Estimated by a model fitted to DFT

ML-estimated HSE gives an iron interstitial defect paired with a vanadium interstitial defect in orthorhombic hafnium oxide (HfO$_{2}$) (Pca2$_{1}$, orthorhombic) (remark: shallow levels aren't counted) a donor level (+1/0) above E$_{v}$ of 4.23 eV.

ML-r2SCAN gives the 0 state of Zn_Si + V_Si complex in 4H-SiC a long-range migration barrier of 4.92 eV.

ML-HSE06 predicts that a Sc_Mg substitution paired with an extra, interstitial Cl atom in B1 MgO has a binding energy with the Fermi level at the valence band's top of -0.37 eV.

surrogate HSE06 gives a Cr_i interstitial next to a F_i interstitial in silicon a binding energy at E_F = the conduction band's bottom of 1.05 eV.

surrogate HSE06 predicts that Zn on Al's site next to interstitial Li in alpha-Al2O3 (R-3c) has a stabilization energy of the pair in Zn_Al(0) + Li_i(+1) → Zn_Al–Li_i(+1) of 0.29 eV.

ML-estimated HSE06 gives the Li_Si-Mg_Si complex in zircon-type ZrSiO4 a binding energy of the +1 complex of 1.89 eV.

ML-estimated HSE06 predicts that the C_Si-Mg_Si complex in β-Si3N4 has an association energy for C_Si(0) + Mg_Si(-1) → C_Si–Mg_Si(-1) of 1.2 eV.

ML-predicted HSE06 gives a complex of substitutional Cu on the Si sublattice and Sb at a Si site in alpha-quartz SiO2 (P3221) a binding energy of the neutral pair of 4.67 eV.

ML-estimated HSE06 gives Mg in place of one B atom next to a Sn_B substitution in bulk hexagonal BN (remark: shallow levels aren't counted) a 0/-2 thermodynamic level (from VBM) of 4.24 eV.

ML-HSE06 predicts that the K_Ga-Ta_Ga pair in wurtzite GaN has a binding energy of the neutral pair of 5.13 eV.

estimated HSE06 gives Al on Zr's site next to K on Zr's site in HfZrO4 (Pc) (an ordered alloy) (remark: shallow levels aren't counted) a transition level above valence band (0/-1) of 1.26 eV.

surrogate HSE06 predicts that a Li atom occupying a Ga site beside As substituting for Ga in β-Ga2O3 (remark: shallow levels aren't counted) has a transition level above valence band (+1/0) of 0.95 eV.